| compound | symmetry | system | method | remark | result |
|---|---|---|---|---|---|
| Ba3BeO4 | R-3c | Au_i | an ML model of the study of a defect (r²SCAN, against HSE06's band edges) | further charges may be stable | defect formation energy at mid-gap under the most favorable growth conditions 3.21 eV |
| GaNb3N6 | P1 | Cr_Ga | an ML model of the study of a defect (r²SCAN, against HSE06's band edges, with one trapped carrier's self-interaction removed) | further charges may be stable | defect formation energy at mid-gap under the most favorable growth conditions 0.11 eV |
| MgGeSb2 | I-42d | Na_Mg, defect formation energy minimized over growth conditions | ML-r²SCAN+rVV10 with HSE06 band edges | further charges may be stable | formation energy (EF = Eg/2) 0.98 eV |
| SbGa3N4 | Cm | Si_Ga | an ML model of the study of a defect (r²SCAN, against HSE06's band edges, with one trapped carrier's self-interaction removed) | further charges may be stable | defect formation energy at mid-gap under the most favorable growth conditions 0.30 eV |
| AlSnNbO6 | C2221 | In_Sn | an ML model of the study of a defect (r²SCAN, against HSE06's band edges) | further charges may be stable | defect formation energy at mid-gap under the most favorable growth conditions 0.60 eV |
| Cu2In2Te3S | C2 | Si_In, defect formation energy minimized over growth conditions | ML-r²SCAN+rVV10 with HSE06 band edges | further charges may be stable | formation energy (EF = Eg/2) 0.86 eV |
| LiCd2GaS4 | I-42m | Ni_i | an ML model of the study of a defect (r²SCAN+rVV10, against HSE06's band edges) | further charges may be stable | defect formation energy at mid-gap under the most favorable growth conditions 1.54 eV |
| ZnBe4Te5 | Cmc21 | V_Zn, defect formation energy minimized over growth conditions | ML-r²SCAN with HSE06 band edges | further charges may be stable | formation energy (EF = Eg/2) -0.07 eV |